Within ML-r2SCAN+rVV10, Fm-3m Ir(111) on I41/a CaWO4(001) (remark: this method failed a lab check) is found to have a work of separation of 0.8 J/m².
a-Te0.74B0.22Y0.04O1.87 was studied in ML-r2SCAN+rVV10 (remark: a learned potential made the glass), where its density equals 5.1 g/cm³.
A (001)-oriented surface of monoclinic K5Na15Bi4Se12O4 (C2/c) was studied in ML-r²SCAN, where its surface energy equals 0.3 J/m².
Within ML-HSE06, rhombohedral SrTaF6 (R-3m) is found to have an estimated band gap of 2.2 eV.